Estimates, from a fitted model

compound | ML-estimated direct bandgap [eV]
CuBi0.25Os0.75W2O8 | 1.11
Fe2.33Ga0.67O4 (Fd-3m) | 1.68
CsYAs2O7 (P21/c, #14) | 5.87
SnI | 1.22
C10N6Si | 5.50
RbSe | 2.29
KLuTe2 | 2.97
CdGa2Sb6Se13 | 1.39